| Formula | Space group | Functional | low-frequency dielectric constant |
|---|---|---|---|
| Sr2OSe | Pmmn | ML-r2SCAN meta-GGA | 12.7 |
| CrV<sub>2</sub>O<sub>6</sub> | P2<sub>1</sub>, no. 4 | ML-r2SCAN+U and HSE06 | 28.9 |
| CaBr<sub>2</sub>·6H<sub>2</sub>O | P321, no. 150 | ML-r2SCAN and r2SCAN+rVV10 | 6.7 |
| K<sub>2</sub>MnAlVCrF<sub>12</sub> | C2/m, no. 12 | ML-r2SCAN+U and HSE06 | 7.4 |
| Mg8UO4(SO4)7 | Cmm2 | ML-r2SCANh | 6.50 |
| Ba2SnO3 | P-3m1 | ML-r2SCAN+D4 | 19.6 |
| Tl<sub>2</sub>PdBr<sub>4</sub> | P4/mmm, no. 123 | ML-r2SCAN and r2SCAN+rVV10 | 10.0 |
| HfTaN3 | R3c | ML-r2SCAN and HSE06 | 57.1 |